* crystalline Mo3ZrN4 on amorphous HfO2 with 2 O/nm² between them: ML-r2SCAN (remark: a learned potential made the glass) work of separation with slabs frozen at the interface geometry 3.65 J m⁻²